Surrogate-model predictions (not simulated directly):

Formula  Symmetry  Case  Functional  Remark  Result
TbZrO3Cl  C2/m  (201) surface  ML-r²SCAN  4f levels left out  ionization energy 7.05 eV
Hg2ZnGa3  No. 65  -  ML-r²SCAN  -  shear modulus 7.3 GPa